Machine-learning estimates for possibly hypothetical materials (not simulated directly)

Calculations on Si28As28Se44 glass with ML-r2SCAN with HSE06's shift (remark: a learned potential made the glass; this method failed a lab check) yield an estimated band gap energy by the Tauc method of 1.93 eV.
Calculations on Ag3Hf2F14 (No. 2) with ML-hybrid DFT (HSE06) yield a clamped-ion dielectric permittivity ε(∞) of 2.68.
Calculations on the β-In0.5Ga1.5O3/β-Al0.25Ga1.75O3 heterojunction, coherently strained to (001)-oriented β-In0.25Ga1.75O3 with an ML model of a dielectric-dependent hybrid+SOC (remark: this method failed a lab check) yield a VBO (first layer relative to the second layer) of 0.02 eV.
Calculations on NaPtAsS2 (Pca21) with ML-r2SCAN, over all directions yield a CBM effective mass of 0.48 m_0.
Calculations on a N interstitial (N_i) in Sr3AsN (No. 221) with ML-hybrid DFT (HSE06) (remark: further charges may be stable) yield a transition level ε(0/+1) measured from the VBM of 0.70 eV.
Calculations on Sr2BiN2 (No. 127) with ML-hybrid DFT (HSE06) yield an estimated Eg of 0.00 eV.
Calculations on Sm2BeO4 (No. 33) with ML-hybrid DFT (HSE06) (remark: 4f levels left out) yield an estimated Eg of 5.67 eV.
Calculations on Y2Nb4Ga3C3 (No. 15) with ML-DFT (r2SCAN) yield a formation energy of -0.67 eV/atom.
With ML-DFT (r2SCAN), we obtain for Y4NbC3Se (No. 186) a rigidity modulus of 71 GPa.
With ML-r2SCAN+rVV10 with HSE06 band edges, we obtain for TiS3 monolayer on a Sn(100) electrode (remark: this method failed a lab check) a barrier height ΦBn of 0.23 eV.
With ML-DFT (r2SCAN), we obtain for La7ScZn7In7Pd14 (I-4m2) a plasma frequency ωp of 3.07 eV.
Calculations on the (105) surface of Ca5TeS4 (I4/mmm) (from the bulk band edges) with ML-hybrid DFT (HSE06) yield an IP of 4.76 eV.
With ML-HSE06+SOC, we obtain for the In0.375Al0.1875Ga0.4375As0.5625Sb0.4375/InP heterojunction, coherently strained to (001)-oriented In0.375Al0.625As (remark: this method failed a lab check) a CBO (second layer relative to the first layer) of -0.21 eV.
Calculations on a Mg interstitial (Mg_i) in Mg2Ta2O7 (No. 14) (defect formation energy minimized over growth conditions) with ML-r2SCAN with HSE06 band edges (remark: further charges may be stable) yield a defect formation energy with EF halfway between the VBM and CBM of -1.44 eV.
Calculations on the (0001) facet of PtNi2Si (No. 166) with ML-RPBE yield a RPBE adsorption energy of OH of 0.65 eV.
Calculations on the N vacancy (VN) in Al2N3H3 (No. 36) with ML-DFT (r2SCAN) (remark: further charges may be stable) yield a transition level ε(0/+1) measured from the VBM of 3.72 eV.